Estimated by a model fitted to DFT

{"formula": "α-quartz SiO2", "sg": "P3221", "case": "Mg on Si's site next to interstitial vanadium (V, which isn't a vacancy)", "xc": "ML-hybrid DFT (HSE06)", "binding energy of the complex (neutral pair from neutral constituents, positive if bound) [eV]": 7.41}
{"formula": "4H-SiC", "sg": "P63mc", "case": "Ga on C's site next to Pd on Si's site", "xc": "surrogate hybrid DFT (HSE06)", "binding energy of the complex (neutral pair from neutral constituents, positive if bound) [eV]": 1.43}
{"formula": "HfZrO4", "sg": "Pc", "case": "Y on Hf's site next to interstitial F, an ordered alloy", "xc": "ML-hybrid DFT (HSE06)", "binding energy of the complex (E_F = E_v + E_g/2, positive if bound) [eV]": 0.22}
{"formula": "alpha-SnO", "sg": "P4/nmm", "case": "K_{Sn}-Al_{Sn} pair", "xc": "ML-estimated hybrid DFT (HSE06)", "binding energy of the complex ((Al_{Sn}-K_{Sn})′′ formed from Al_{Sn}′ + K_{Sn}′, positive if bound) [eV]": -0.01}